An O dopant on a S site in Ga2S4Sr (Fddd, No. 70) was studied in ML-HSE06 (remark: further charges may be stable), where its E(0/−1) - E_VBM equals 3.71 eV.

Within ML-DD-RSH-CAM, Be on B's site in CaAl2O(BO3)2 (R-3c) (remark: further charges may be stable) is found to have an E(0/−1) - E_VBM of 3.67 eV.

Within ML-r2SCAN with HSE06's shift, a-Ba–Ti–Bi–O (27.4 at.% Ba, 13.3 at.% Ti, 2.1 at.% Bi and 57.2 at.% O) (remark: a learned potential made the glass; this method failed a lab check) is found to have a predicted Tauc gap energy E_T of 4.29 eV.

AsCl2Pr3S5 (Cc, No. 9) was studied in ML-r2SCAN+rVV10, where its shear modulus G equals 24.3 GPa.

Within ML-PBEsol, AuTi5N6 (P21/c) is found to have a predicted band gap of 0.00 eV.

Within ML-r²SCAN, Ag2Ba3Ga7 (R-3m, No. 166) is found to have a ΔH_f of -0.35 eV atom⁻¹.

F8NaRb3Zn2 (P-3m1, No. 164) was studied in ML-r²SCAN, where its m_h equals 13.3 m_e.

Within ML-r²SCAN, a neutral Ti vacancy in NiTi (P6/mmm) (Ti-rich) is found to have a defect formation energy of 2.66 eV.